Read every value below as a machine-learned estimate of what the stated method would give, not as a calculation or measurement. Some random noise has been added.

Using ML-predicted HSE06, we find that the binding energy (positive if they attract) (between neutral defects) for As on Si's site next to N on Ge's site in zinc-blende SiGe (F-43m, an ordered alloy) is about 1.9 eV.
For the segregation energy of beryllium substituting for Si sitting between the YGe (CrB type) film and the Si(110) surface (remark: an idealized interface), ML-predicted r2SCAN yields about -2.11 eV.
If ML-predicted HSE06 is used for the SIn2V cluster in diamond-cubic Ge, the resulting cluster binding energy (isolated neutral vacancy and dopants minus the neutral cluster) is 4.3 eV.
The ML-predicted HSE06 association energy (> 0 is attractive) for neutral defects for the vacancy–Re complex (VSe–ReW) in 2H-WSe<sub>2</sub> (No. 194) is 0.26 eV.
The ML-predicted r2SCAN result for the segregation energy (minimum dopant energy over interface sites minus its energy within the semiconductor) of substitutional sulfur at the buried interface of VGe2-covered SiGe(110) (remark: an idealized interface) is -2.47 eV.
In ML-predicted HSE06, the interstitial binding energy (relative to the existing neutral cluster and a distant neutral interstitial, positive if bound) associated with interstitial fluorine trapped by the dopant-decorated vacancy Sb4V in α-Ge is 0.92 eV.
Modelling a Ta substitutional paired with an interstitial Ru atom in Si-I with ML-predicted HSE06, one finds that the binding energy (positive if they attract) (between neutral defects) is 1.9 eV.
System: the (C$_\text{i}$ + Cu$_\text{Zn}$) complex in zinc-blende ZnS (F$\bar{4}$3m); functional: ML-predicted HSE06; binding energy (positive if they attract) (between neutral defects): 1.9 eV.
For the binding energy of the complex for neutral defects (positive if bound) for interstitial Co adjacent to N substituting for Ge in zinc-blende Si₀.₅Ge₀.₅ (chemically ordered alloy), the ML-predicted HSE06 value is about 1.8 eV.
The ML-predicted HSE06 prediction for the binding energy (positive if they attract) (between neutral defects) of the Cu_i-As_Ti associate in anatase TiO2 (I41/amd) is about 0.3 eV.
The segregation energy (minimum dopant energy over interface sites minus its energy within the semiconductor) obtained with ML-predicted r2SCAN for an extra niobium atom between lattice sites in the interfacial region of TaMoN/Ge(001) (remark: an idealized interface) is -3.4 eV.
The ML-predicted HSE06 data give the binding energy E_b for neutral defects (positive = bound) for a defect pair of nickel at the silicon position and tungsten at the silicon position in 4H-SiC as 1.83 eV.
Here the separation energy per unit area (after relaxation, impurity kept on the side that minimizes the energy) for Pt(001) on LiNbO3(11-20) with nitrogen at an areal density of 2.4 nm^-2 where the two meet (remark: not checked against measurements) is given by ML-predicted r2SCAN as 0.28 J/m².
For a system consisting of a Sn–O defect pair ($\mathrm{Sn_{Ga}}$–$\mathrm{O_{As}}$) in gallium monoarsenide, the ML-predicted HSE06 binding energy (positive if they attract) (between neutral defects) is about 0.2 eV.
In ML-predicted HSE06, the pair binding energy (neutral defects, energy released on pairing) associated with As on O's site next to Re on Al's site in theta-Al2O3 (C2/m) is 1.8 eV.
Checked the ML-predicted r2SCAN relaxed separation work for Pd(111) on polar orthorhombic hafnia-type HfO2(210) with 1.1e15 atoms/cm² of hydrogen between them (remark: not checked against measurements) and got 0.73 J/m².
The ML-predicted r2SCAN result for the segregation energy per atom (most stable interface position minus a position inside the semiconductor) of interstitial chlorine placed at the La2Ni3-on-Si(110) interface (remark: an idealized interface) is -4.8 eV.
Property: work of separation after relaxation; system: ZrSiO4(101) covered first with boron impurities at 9.6e14 cm⁻² and then with Sn(100) (remark: not checked against measurements); ML-predicted r2SCAN value: 0.6 J/m².
